Surrogate-model predictions

formula, space group, case, method, result
2H-WS2, P63/mmc, complex of silicon at a sulfur site and the tungsten vacancy, ML-HSE06, binding energy (positive if they attract) (Fermi level at the valence band's top) 2.59 eV
monoclinic HfO2, P21/c, substitutional C on the Hf sublattice next to substitutional Ta on the Hf sublattice, ML-HSE06, "energy lowering upon pairing, C_Hf(-4) + Ta_Hf(0) → C_Hf–Ta_Hf(-4) 0.89 eV"